Machine-learning estimates, not calculations

Compound & Method & Remark & W$_{sep}$ [J m-2] \\
\hline
L12 NbIr$_3$(100)/TiSi$_2$(111) (Fddd) stack & estimated r2SCAN+rVV10 & - & 5 \\
D0a TaNi$_3$(010)/cubic GaSb(110) stack & estimated r2SCAN+rVV10 & this method failed a lab check: work of separation & 2.9 \\
I4/mmm WSi2(001) on C2/m Ni3Sn4(001) & estimated r2SCAN+rVV10 & - & 2.5 \\
fcc Al(110)/hexagonal WC(10$\bar{1}$0) stack & estimated r2SCAN+rVV10 & - & 3.3 \\
B-terminated ReB$_2$(0001) covered by CuPd(110) & estimated r2SCAN+rVV10 & this method has passed no lab check, and failed one on pairs that react & 3 \\
SnO$_2$(110) covered by Cu(111) & estimated r2SCAN+rVV10 & this method failed a lab check: a work of adhesion's change between two substrates & 1.7 \\
orthorhombic HfSi$_2$(010)/cubic AlAs(100) stack & estimated r2SCAN+rVV10 & this method failed a lab check: work of separation & 2.3 \\